intermetallic MgCoMnPd (P6/mmm, hexagonal); ML-DFT-r2SCAN; E_form: -0.22 eV per atom
thallium copper bromide Tl5CuBr8 (I-4, tetragonal); ML-r2SCAN+U+rVV10; E_form: -0.79 eV per atom